| Crystal | Symmetry | Case | Functional | Frequency at which the normalised accumulated lattice thermal conductivity reaches 50% [cm^-1] |
|---|---|---|---|---|
| NiRu2(PO4)2 | P21/c | at 300 K | ML-r2SCAN+U | 67.5 |
| Na2SnWO6 | P21/c | at 300 K | ML-r²SCAN | 70.8 |
| BAlO3 | Pnma | at 300 K | ML-r²SCAN | 161 |
| LiFe(SeO4)2 | C2/m | at 300 K | ML-r2SCAN+U | 63.3 |
| ordered Cs0.25Na0.75Li3GeO4 | I4/m | at 300 K | ML-r²SCAN | 47.6 |
| AgYPtS4 | Imma | at 300 K | ML-r²SCAN | 34.6 |
| Na2GeO3 | Pnma | at 300 K | ML-r²SCAN | 65.6 |
| Ca3Al2P4 | C2/c | at 300 K | ML-r²SCAN | 57.9 |